Estimates, from a fitted model

For each compound: ML-estimated volume per atom [Å³]; ML-estimated shear modulus μ [GPa]; ML-estimated Debye temperature θ_D [kelvin]
EuGa<sub>6</sub> | 21 30.3 256
Cr7Cd3O15 | 11.1 61 470
KCa2Ru2C4Cl2O24 | 16.9 10.3 261
FeCoS4PF | 19.1 21.6 290
Cu3DyNi4O12 | 9.3 92 531
Sr<sub>1.4</sub>Ba<sub>0.6</sub>CoO<sub>2</sub>Cu<sub>2</sub>S<sub>2</sub> | 16.3 38.0 269
CsSe<sub>2</sub>S<sub>6</sub> | 28 6.4 152
H<sub>6</sub>S<sub>5</sub>Br<sub>2</sub>O<sub>5</sub> | 15.8 5.7 193
CaBe<sub>2</sub>Si<sub>2</sub>O<sub>7</sub> | 10.3 70 741
EuC<sub>2</sub>Cl<sub>2</sub>O<sub>2</sub> | 18.9 11.2 214
Nd<sub>2</sub>Pd<sub>2</sub>Sn | 23 29.4 211
LiP<sub>3</sub>Te<sub>4</sub>O<sub>16</sub> | 13.2 30.8 350
Co<sub>5</sub>Si<sub>3</sub> | 11.1 95 522
Y<sub>1.8</sub>Ce<sub>0.2</sub>Al<sub>3</sub>Si<sub>2</sub> | 19.2 61 457
PbS3 | 24 15.6 185
Be<sub>3</sub>Tl<sub>6</sub>CuF<sub>14</sub> | 16.6 12.5 191